Surrogate-model predictions

Compound & Functional & Remark & W$_{sep}$ [J m-2] \\
\hline
Re(10-10) [P6$_{3}$/mmc]/Co$_{2}$MnGa(110) [Fm-3m] stack & ML-predicted r²SCAN+rVV10 & - & 4.81 \\
Ca(111) [Fm-3m]/SrGd$_{2}$O$_{4}$(100) [Pnma] stack & ML-predicted r²SCAN+rVV10 & this method failed a lab check: work of separation & 1.34 \\
Nb$_{21}$S$_{8}$(100) [I4/m]/PtSi(011) [Pnma] stack & ML-predicted r²SCAN+rVV10 & - & 2.99 \\
ZrN(100) [Fm-3m]/NbP(101) [I4$_{1}$md] stack & ML-predicted r²SCAN+rVV10 & - & 2.21 \\
TiTc(110) [Pm-3m]/Ta$_{2}$Se(001) [P4/nmm] stack & ML-predicted r²SCAN+rVV10 & - & 1.69 \\
Ni$_{2}$B(110) [I4/mcm]/Te(10-10) [P3$_{1}$21] stack & ML-predicted r²SCAN+rVV10 & this method failed a lab check: work of separation & 2.65 \\
Ta$_{2}$C(10-10) [P-3m1]/Ti(0001) [P6$_{3}$/mmc] stack & ML-predicted r²SCAN+rVV10 & - & 7.29 \\
Ni$_{3}$C(10-14) [R-3c]/RbGeI$_{3}$(110) [Pm-3m] stack & ML-predicted r²SCAN+rVV10 & this method failed a lab check: work of separation & 1.71 \\